Estimated by a model fitted to DFT

Q: What does ML-DFT-HSE06 give for B on Si's site next to Mg on C's site in 4H-SiC [P63mc]?
A: The binding energy (B_Si^{-} + Mg_C^{-} → (B_Si-Mg_C)^{2-}, positive = bound) is 0.78 eV.

Task: estimate the ML-DFT-HSE06 result for Mo on Ga's site next to Sr on Ga's site in β-Ga2O3 [C2/m].
Answer: binding energy (Mo_Ga^{2+} + Sr_Ga^{-} → (Mo_Ga-Sr_Ga)^{+}, positive = bound) 0.86 eV

Task: estimate the estimated DFT-HSE06 result for a complex of B substituting for Zn and Ga substituting for Zn in zincite (ZnO).
Answer: binding energy (B_Zn^{+} + Ga_Zn^{+} → (B_Zn-Ga_Zn)^{2+}, positive = bound) -0.47 eV

Q: What does ML-DFT-HSE06 give for Al on Hf's site next to Na on Hf's site in HfO2 [Pca21]?
A: The binding energy (Al_Hf^{-} + Na_Hf^{3-} → (Al_Hf-Na_Hf)^{4-}, positive = bound) is -0.08 eV.

Q: What does ML-predicted DFT-HSE06 give for the Re_Mo–Ag_Mo pair in 2H-MoS2?
A: The binding energy (neutral defects, positive = bound) is 1.17 eV.

Q: What does ML-DFT-HSE06 give for the Te_N–Sn_Ga pair in alpha-GaN?
A: The binding energy (Sn_Ga^{+} + Te_N^{+} → (Sn_Ga-Te_N)^{2+}, positive = bound) is -0.75 eV.

Task: estimate the ML-DFT-HSE06 result for the Mn_i–C_i pair in C [Fd-3m, #227].
Answer: binding energy (C_i^{-} + Mn_i^{0} → (C_i-Mn_i)^{-}, positive = bound) 5.69 eV

Q: What does ML-DFT-HSE06 give for Mg on Ti's site next to Na on Ti's site in anatase TiO2 [I41/amd]?
A: The binding energy (Mg_Ti^{0} + Na_Ti^{0} → (Mg_Ti-Na_Ti)^{0}, positive = bound) is 0.87 eV.